Output of a DFT surrogate for known or invented materials (not first-principles results):

GePt$_{35}$S$_{36}$ in Pmm2, orthorhombic, (011) surface plane by ML-r²SCAN -> E$_{ad}$ of F using r²SCAN -0.26 eV
AgCuF$_7$ in P2$_1$/c, monoclinic, (010) surface plane by ML-RPBE -> DFT (RPBE) adsorption energy for H* -1.56 eV
Co$_2$Ir$_9$Ru in P4/mmm, tetragonal, (102) surface plane by ML-RPBE -> DFT (RPBE) adsorption energy for H* -0.41 eV
Cu$_2$OY$_2$ in C2/m, monoclinic, (20$\bar{1}$) surface plane by ML-RPBE -> DFT (RPBE) adsorption energy for O* -2.10 eV
MnNiS$_6$TeZr in P4/mmm, tetragonal, (001) surface plane by ML-RPBE -> DFT (RPBE) adsorption energy for O* 1.79 eV
Al$_2$FeIr in P4/mmm, tetragonal, (111) surface plane by ML-RPBE -> DFT (RPBE) adsorption energy for Cl* -0.98 eV
Ga$_2$GeNi$_2$ in P$\bar{3}$m1, trigonal, (01$\bar{1}$1) surface plane by ML-r²SCAN -> E$_{ad}$ of H using r²SCAN -0.04 eV
Lu$_3$Na$_2$O$_6$Rb in R32, rhombohedral, (0001) surface plane by ML-r²SCAN -> E$_{ad}$ of N using r²SCAN 1.57 eV
Al$_2$Ta in Cmcm, orthorhombic, (110) surface plane by ML-BEEF-vdW, on RPBE's structures -> BEEF-vdW oxygen adsorption energy E$_{ads}$ -1.63 eV
Hg$_2$Pd$_6$Sn in Cmmm, orthorhombic, (010) surface plane by ML-RPBE -> ΔE_OH* (RPBE) 1.17 eV
AgAu$_2$Mg in I4/mmm, tetragonal, (001) surface plane by ML-r²SCAN -> E$_{ad}$ of Cl using r²SCAN -1.30 eV
Au$_2$Ga$_3$Hf$_3$ in Cmcm, orthorhombic, (114) surface plane by ML-r²SCAN -> E$_{ad}$ of H using r²SCAN -0.90 eV
Sr3CoIr2O9 in P63/mmc, (10-10) surface by ML-r²SCAN -> E$_{ad}$ of H using r²SCAN -1.25 eV
N$_4$Sc$_5$Sn in C2/m, monoclinic, (100) surface plane by an ML model of the study of adsorption in HSE06 (starting from r2SCAN's structures) -> O adsorption energy (HSE06) -2.39 eV
Hf$_3$RuZn$_2$ in P4/mmm, tetragonal, (110) surface plane by ML-RPBE -> DFT (RPBE) adsorption energy for O* -2.57 eV
LiCa2Al in P63/mmc, (10-11) surface by ML-RPBE -> DFT (RPBE) adsorption energy for O* -2.52 eV
B$_2$TiW in Pmc2$_1$, orthorhombic, (100) surface plane by ML-r²SCAN -> OH adsorption energy (r2SCAN) -2.10 eV
La3PtAg in P-1, (101) surface by ML-r²SCAN -> CO adsorption energy (r2SCAN) -2.72 eV
Rh2Cu in Pnma, (101) surface by ML-r²SCAN -> E$_{ad}$ of H using r²SCAN -0.65 eV
AsCuGaTe in C2/m, monoclinic, (001) surface plane by an ML model of the study of adsorption in HSE06+D4 (starting from r2SCAN+rVV10's structures) -> COOH adsorption energy (HSE06+D4) -0.44 eV
Bi$_2$ClO$_4$Y in P4/mmm, tetragonal, (001) surface plane by ML-RPBE -> DFT (RPBE) adsorption energy for H* 1.12 eV
Mo$_3$Nb$_3$Sc$_2$ in R32, rhombohedral, (10$\bar{1}$1) surface plane by ML-r²SCAN -> E$_{ad}$ of F using r²SCAN -2.72 eV
CaPt$_2$Sr in Pmma, orthorhombic, (001) surface plane by ML-RPBE -> DFT (RPBE) adsorption energy for O* 0.04 eV
Ca$_6$NRh$_2$ in P2$_1$/c, monoclinic, (001) surface plane by ML-RPBE -> DFT (RPBE) adsorption energy for C* 2.74 eV